| Compound | Symmetry | Case | Theory | Remark | Result |
|---|---|---|---|---|---|
| La2GeCl2 | P-3m1 | (0001) surface, from the bulk band edges | ML-HSE06 hybrid DFT | - | ionisation energy 4.67 eV |
| Mg12Bi4SbN3 | P1, no. 1 | - | ML-r²SCAN+rVV10 | - | bulk modulus B_0 62 GPa |
| CuPdAsO6 | P-31c, no. 163 | - | ML-HSE06 hybrid DFT | - | estimated bandgap 0.71 eV |
| PtZrZn2Ga2 | P-3m1 | - | ML-r2SCAN meta-GGA | - | bulk modulus B_0 131 GPa |
| aluminum monotelluride | R3m, no. 160 | - | ML-r²SCAN and r²SCAN+rVV10 | - | static dielectric constant κ 8.8 |
| Rb3B3S10 | P31m, no. 157 | (10-10) surface plane, from the bulk band edges | ML-HSE06 hybrid DFT | - | ionisation energy 5.09 eV |
| SrZn7Cd2O10 | P2/m, no. 10 | lithium on the zinc site | ML-HSE06 hybrid DFT | further charges may be stable | trap level E_t − E_v (0/-1) 0.24 eV |
| RbY4Si6H3N12O18 | Pmna, no. 53 | - | ML-r²SCAN+rVV10 | - | m_h 6.7 m0 |